non-crystalline Si15.9Ta9.1Ti4.2Y3.2O67.6 by ML-HSE06 (remark: a learned potential made the glass) → estimated band gap (tail states included) 4.71 eV
amorphous Si69Al31 oxynitride with 20% N by ML-r2SCAN (remark: a learned potential made the glass) → estimated band gap (tail states included) 3.91 eV
amorphous Al57As43 oxynitride with 12% N by ML-HSE06 (remark: a learned potential made the glass) → estimated band gap (tail states included) 4.11 eV
non-crystalline germanium-arsenic-antimony-sulfur (10 at.% Ge, 15 at.% As, 6 at.% Sb and 69 at.% S) by ML-HSE06 (remark: a learned potential made the glass) → estimated bandgap without tail states 2.81 eV
non-crystalline germanium-arsenic-tellurium-sulfur (4 at.% Ge, 58 at.% As, 30 at.% Te and 8 at.% S) by ML-HSE06 (remark: a learned potential made the glass) → estimated bandgap without tail states 1.52 eV
amorphous Si84Ti8Mn8 oxide by ML-HSE06 (remark: a learned potential made the glass) → estimated band gap (tail states included) 5.08 eV
non-crystalline silicon-arsenic-antimony-selenium (21 at.% Si, 8 at.% As, 54 at.% Sb and 17 at.% Se) by ML-HSE06 (remark: a learned potential made the glass) → estimated bandgap without tail states 1.36 eV
non-crystalline gallium-selenium-sulfur (18 at.% Ga, 14 at.% Se and 68 at.% S) by ML-r2SCAN+D3 (remark: a learned potential made the glass) → estimated bandgap without tail states 1.55 eV
amorphous Sb16Ga13As40Te31 by ML-HSE06 (remark: a learned potential made the glass) → estimated bandgap without tail states 1.41 eV
amorphous Ta40La34Sb26 oxide by ML-r2SCAN (remark: a learned potential made the glass) → estimated band gap (tail states included) 3.72 eV
non-crystalline germanium-antimony-tellurium-selenium (19 at.% Ge, 8 at.% Sb, 5 at.% Te and 68 at.% Se) by ML-HSE06 (remark: a learned potential made the glass) → estimated bandgap without tail states 2.16 eV
amorphous Si58Ta27Al15 oxide by ML-r2SCAN (remark: a learned potential made the glass) → estimated band gap (tail states included) 3.81 eV
amorphous Sr₀.₄Si₀.₄Al₀.₁₄Ti₀.₀₆O₁.₅₃ by ML-HSE06 (remark: a learned potential made the glass) → estimated band gap (tail states included) 5.03 eV
non-crystalline germanium-antimony-tellurium-selenium (26 at.% Ge, 17 at.% Sb, 11 at.% Te and 46 at.% Se) by ML-HSE06 (remark: a learned potential made the glass) → estimated bandgap without tail states 1.77 eV
amorphous Al47Si45Ta8 oxynitride with 26% N by ML-HSE06 (remark: a learned potential made the glass) → estimated band gap (tail states included) 4.15 eV
amorphous Ge24Si15Te48Se13 by ML-r2SCAN+D3 (remark: a learned potential made the glass) → estimated bandgap without tail states 1.17 eV
non-crystalline Si28Al6.3Ta3O42N20.7 by ML-r2SCAN (remark: a learned potential made the glass) → estimated band gap (tail states included) 2.83 eV
non-crystalline Sr17.4Si10Al7.9Y6.2O58.5 by ML-HSE06 (remark: a learned potential made the glass) → estimated band gap (tail states included) 5.05 eV
non-crystalline arsenic-tellurium (37 at.% As and 63 at.% Te) by ML-r2SCAN+D3 (remark: a learned potential made the glass) → estimated bandgap without tail states 0.96 eV
non-crystalline germanium-arsenic-antimony-tellurium (16 at.% Ge, 26 at.% As, 18 at.% Sb and 40 at.% Te) by ML-r2SCAN+D3 (remark: a learned potential made the glass) → estimated bandgap without tail states 1.03 eV
non-crystalline Si29.9Sc4.1O66 by ML-HSE06 (remark: a learned potential made the glass) → estimated band gap (tail states included) 6.01 eV
amorphous Se81Al19 oxide by ML-HSE06 (remark: a learned potential made the glass) → estimated band gap (tail states included) 4.44 eV
non-crystalline germanium-silicon-tellurium (26 at.% Ge, 3 at.% Si and 71 at.% Te) by ML-r2SCAN+D3 (remark: a learned potential made the glass) → estimated bandgap without tail states 0.93 eV
non-crystalline silicon-tellurium-selenium (37 at.% Si, 15 at.% Te and 48 at.% Se) by ML-HSE06 (remark: a learned potential made the glass) → estimated bandgap without tail states 2.51 eV
non-crystalline Si19.4Mg7.3Y5.5Ti4.4O63.3 by ML-HSE06 (remark: a learned potential made the glass) → estimated band gap (tail states included) 4.67 eV
non-crystalline gallium-arsenic-selenium-sulfur (32 at.% Ga, 7 at.% As, 8 at.% Se and 53 at.% S) by ML-r2SCAN+D3 (remark: a learned potential made the glass) → estimated bandgap without tail states 2.15 eV
amorphous P37Se63 by ML-HSE06 (remark: a learned potential made the glass) → estimated bandgap without tail states 2.30 eV
non-crystalline Si28.8Mg6.8O64.4 by ML-HSE06 (remark: a learned potential made the glass) → estimated band gap (tail states included) 5.69 eV
non-crystalline Al16.7La9.1Ta8Si2.5O63.7 by ML-r2SCAN (remark: a learned potential made the glass) → estimated band gap (tail states included) 4.14 eV
non-crystalline Al25.6Si11.8La2O51.5N9.1 by ML-HSE06 (remark: a learned potential made the glass) → estimated band gap (tail states included) 4.56 eV
amorphous As64Ge14S22 by ML-HSE06 (remark: a learned potential made the glass) → estimated bandgap without tail states 1.80 eV
non-crystalline silicon-selenium (32 at.% Si and 68 at.% Se) by ML-r2SCAN+D3 (remark: a learned potential made the glass) → estimated bandgap without tail states 2.40 eV